Crystal; Symmetry; Case; Method; Remark; Result
Ag3Sb on GaAs(001); -; -; ML-r²SCAN; -; interfacial energy γ 0.65 J m⁻²
MnRhAs6; C2/m, #12; neutral vacant arsenic site, As-rich; ML-r²SCAN; -; formation enthalpy 1.63 eV
Zr4BeGa3N2; R3m, #160; -; ML-r²SCAN; -; ρ(300 K) 38.4 uOhm cm
titanium-tellurium-selenium glass (12 at.% Ti, 4 at.% Te and 84 at.% Se); -; -; ML-r2SCAN with HSE06's shift; "a learned potential made the glass; this method failed a lab check"; estimated Tauc-plot optical bandgap 1.29 eV
Ga2Sn2S3; P6_3/mmc, #194; -; ML-r2SCAN+rVV10; -; estimated band gap Eg 0.00 eV
ordered LiGa0.5Al0.5O2; P2/m, #10; (001) facet, from the bulk band edges; ML-HSE; -; ionization energy 5.32 eV
omega-Ti; -; single silver impurity atom; ML-r²SCAN; -; solution energy E_sol (elemental solute reference) 0.46 eV
GeS; P6_3mc, #186; carriers: holes; ML-HSE06 with spin-orbit coupling where it matters, averaged at 300 K, over all directions; -; average hole effective mass (HSE06) 0.46 m0